We used a machine-learned model to estimate what the named method would give for every value below; these are not calculations or measurements. Some random noise has been added.

With the ML-estimated HSE06 functional, the defect-defect binding energy for one Co atom in an interstitial position as a nearest neighbour of the O interstitial in Si (Fd-3m) (remark: all defects neutral) works out to about 0.6 eV.
The entry for a substitutional P atom located at the Si(001)/YAs boundary (remark: an idealized interface) records the ML-estimated r2SCAN segregation energy (energy change on moving the dopant from inside the semiconductor to its most stable interface site) as -0.97 eV.
System: Bi at a site normally held by O and the N_i defect on neighbouring sites in rutile GeO2; functional: ML-estimated HSE06; binding energy (energy released when two neutral defects form a neutral pair): 2.86 eV.
Turning to La2O3(0001) (A-type sesquioxide structure) covered first with Cl at 1/4 monolayer coverage and then with Cr(110) (remark: this method failed a lab check: a work of adhesion's change between two substrates), the ML-estimated r2SCAN+rVV10 relaxed adhesion energy (work per area to split the interface, minimized over which surface keeps the impurity) amounts to 0.69 J/m2.
Here the binding energy (drop in energy from two distant neutral defects to one neutral pair) for one Pd atom in an interstitial position and the Na_i defect in adjacent positions in the silicon lattice is given by ML-estimated HSE06 as 1.15 eV.
